Machine-learning estimates, not calculations

ML-estimated r2SCAN+rVV10 run on K2PdCl4 (100) [P4/mmm]/AgCuS (100) [Cmcm] interface finished: work of separation W_sep = 0.3 J/m²